As7CoF48In8 (space group P-1) / ML-r²SCAN / bulk elastic modulus 16.6 GPa
Na4OI2(001) [I4/mmm]/lead selenide (110) [Fm-3m] interface / ML-r2SCAN+rVV10 with HSE06 band edges / hole barrier from Na4OI2 into PbSe -1.01 eV